compound & space group & method & result \\
\hline
RbScW2O8 & C2/c & ML-HSE06 & electronic contribution to the dielectric constant 3.86 \\
GaNa$_{3}$Se$_{3}$ & P2$_{1}$/c, #14 & ML-r²SCAN & ion-clamped dielectric constant (r²SCAN) 4.26 \\
F$_{3}$OSi & P2$_{1}$2$_{1}$2$_{1}$, #19 & ML-HSE06 & electronic contribution to the dielectric constant 1.87 \\
Bi$_{4}$Mg$_{3}$PbSe$_{10}$ & P-1, #2 & ML-r²SCAN & ion-clamped dielectric constant (r²SCAN) 12.0 \\
NbO$_{6}$SrV & Pnc2, #30 & ML-r²SCAN+U and HSE06 & electronic contribution to the dielectric constant 4.43 \\
Ba6Te3SeSO & Cm & ML-HSE06 & electronic contribution to the dielectric constant 4.95 \\
iron diselenide & Pnnm, #58 & ML-r²SCAN & electronic contribution to the dielectric constant 17.4 \\
AgCd$_{2}$CuF$_{8}$ & P-1, #2 & ML-HSE06 & electronic contribution to the dielectric constant 2.67 \\
Sr4SnS5 & I4 & ML-HSE06 & electronic contribution to the dielectric constant 5.24 \\
Gd2SnO5 & Cmcm & ML-HSE06, on the structure from r²SCAN+U & electronic contribution to the dielectric constant 3.51 \\
β-CrF$_{6}$Li$_{3}$ & - & ML-HSE06 & electronic contribution to the dielectric constant 2.11 \\
Fe$_{2}$Mn$_{3}$O$_{18}$Se$_{3}$Sr & P312, #149 & ML-r²SCAN+U and PBEsol+U & electronic contribution to the dielectric constant 5.03 \\
Cr$_{4}$Mn$_{3}$O$_{12}$Sm & P3, #143 & ML-r²SCAN+U and HSE06 & electronic contribution to the dielectric constant 5.68 \\
BiIn$_{4}$O$_{18}$V$_{5}$ & I4$_{1}$/a, #88 & ML-r²SCAN & ion-clamped dielectric constant (r²SCAN) 6.54 \\
YIn4N5 & P63mc & ML-r²SCAN and HSE06 & electronic contribution to the dielectric constant 6.57 \\
Bi$_{4}$KNO$_{7}$ & C2/m, #12 & ML-r²SCAN & electronic contribution to the dielectric constant 4.75 \\
Ga$_{7}$O$_{28}$Si$_{8}$W & P1, #1 & ML-HSE06 & electronic contribution to the dielectric constant 3.04 \\
Nb$_{2}$O$_{9}$Sr$_{4}$ & Immm, #71 & ML-HSE06 & electronic contribution to the dielectric constant 3.78 \\
cadmium indium oxide & Fd-3m, #227 & ML-r²SCAN & electronic contribution to the dielectric constant 4.27 \\
Mg5Cu2SiTeSe7 & Cmmm & ML-HSE06 & electronic contribution to the dielectric constant 6.40 \\
Rb4Hf4Ag4Te7SeS4 & C2/c & ML-r²SCAN & ion-clamped dielectric constant (r²SCAN) 7.16 \\
FeO$_{6}$PdTe & P-31c, #163 & ML-r²SCAN & electronic contribution to the dielectric constant 7.89 \\
Ba$_{4}$Fe$_{4}$GeO$_{14}$Pd & C2, #5 & ML-r²SCAN & electronic contribution to the dielectric constant 5.02 \\
FO$_{4}$Tb$_{3}$ & R-3m, #166 & ML-r²SCAN0 & electronic contribution to the dielectric constant 3.44 \\
AtBiCdO$_{2}$ & P2$_{1}$/m, #11 & ML-r²SCAN & ion-clamped dielectric constant (r²SCAN) 6.02 \\
C$_{10}$H$_{10}$N$_{6}$O & C2/c, #15 & ML-HSE06 & electronic contribution to the dielectric constant 2.86 \\
GeRb$_{4}$S$_{4}$Se$_{6}$U$_{2}$ & P2/c, #13 & ML-r²SCAN and r²SCAN+rVV10 & electronic contribution to the dielectric constant 5.30 \\
F$_{7}$PuTl$_{3}$ & R-3m, #166 & ML-HSE06 & electronic contribution to the dielectric constant 2.93 \\
CaF$_{6}$Mo & R-3, #148 & ML-r²SCAN+U and HSE06 & electronic contribution to the dielectric constant 2.09 \\
ordered Hf$_{0.875}$Zr$_{0.125}$O$_{2}$ & Fm-3m, #225 & ML-r²SCAN & electronic contribution to the dielectric constant 4.89 \\
ZrV3Zn3P3O20 & C2/c & ML-HSE06 & electronic contribution to the dielectric constant 3.57 \\
Cr$_{3}$Cs$_{3}$F$_{23}$Sr$_{4}$ & Pm, #6 & ML-r²SCAN+U and HSE06 & electronic contribution to the dielectric constant 2.30 \\